formula & theory & remark & work of separation [J/m²] \\
\hline
F-43m InSb(110) grown on C2/m In$_{2}$Si$_{2}$O$_{7}$(110) & ML-r²SCAN+rVV10 & this method failed a lab check & 0.61 \\